Neural-network predictions for possibly hypothetical materials (not calculations):

ML-r2SCAN+rVV10 with HSE06 band edges run on CuGa2AsTe2 (space group I-4m2), magnesium-on-copper substitution (remark: further charges may be stable) finished: transition level above valence band (+1/0) = 0.93 eV